Formula; Symmetry; Theory; High-frequency dielectric constant ε∞
Cs2Ag3B8Sb3As3O30; P1; ML-HSE06, on the structure from r²SCAN; 3.17
Cd3SeS2; P-3m1; ML-HSE06; 7.88